Pt3In5 (C2/m) was studied in ML-r2SCAN, quasi-harmonic to first order, where its αV/3 at 300 K (r2SCAN) equals 13.1 ×10⁻⁶ K⁻¹.